Values estimated by a neural network for real and hypothetical materials (not calculations):

With ML-DFT-r2SCAN, we obtain for tetragonal HfZr₂Cu₉ in P4/mmm, tetragonal a R at the reflectance dip of 41.9 %.
With ML-DFT-r2SCAN, we obtain for tetragonal Sc₂Rh₃Ga in P4/mmm, tetragonal a R at the reflectance dip of 34.9 %.
Calculations on quasi-skutterudite Ca₃Rh₄Sn₁₃ with ML-DFT-r2SCAN yield a R at the reflectance dip of 54.0 %.
With ML-DFT-r2SCAN, we obtain for rhombohedral Ni₂Sn₅ in R3̄m, rhombohedral a R at the reflectance dip of 63.3 %.
With ML-r²SCAN+rVV10, we obtain for tetragonal LaYSb₈C₁₄ in P4̄m2, tetragonal a R at the reflectance dip of 27.4 %.
Calculations on orthorhombic YGa₂Ge in Pnma, orthorhombic with ML-DFT-r2SCAN yield a R at the reflectance dip of 60.2 %.
Calculations on orthorhombic YCoGa₄ in Pmma, orthorhombic with ML-DFT-r2SCAN yield a R at the reflectance dip of 53.9 %.
Calculations on orthorhombic Sr₄Li₃Al in Pmm2, orthorhombic with ML-DFT-r2SCAN yield a R at the reflectance dip of 45.2 %.
With ML-DFT-r2SCAN, we obtain for hexagonal LaMg₃Rh₂ in P6/mmm, hexagonal a R at the reflectance dip of 49.2 %.
Calculations on monoclinic Y₄CsTe₂Se in P2/m, monoclinic with ML-r²SCAN+rVV10 yield a R at the reflectance dip of 21.0 %.
With ML-DFT-r2SCAN, we obtain for orthorhombic La₄MgCu₂Si in Pmm2, orthorhombic a R at the reflectance dip of 50.7 %.
With ML-DFT-r2SCAN, we obtain for orthorhombic TaRuPdRh in Pmmm, orthorhombic a R at the reflectance dip of 58.8 %.
With ML-DFT-r2SCAN, we obtain for tetragonal LaAuGa₆ in P4/mmm, tetragonal a R at the reflectance dip of 58.1 %.
Calculations on orthorhombic SrCo₂CP in Cmcm, orthorhombic with ML-DFT-r2SCAN yield a R at the reflectance dip of 43.1 %.
With ML-r²SCAN+rVV10, we obtain for tetragonal BaAg₂PbAs in P4/nmm, tetragonal a R at the reflectance dip of 35.1 %.
Calculations on orthorhombic Sr₂TePt₂ in Ibam, orthorhombic with ML-DFT-r2SCAN yield a R at the reflectance dip of 34.1 %.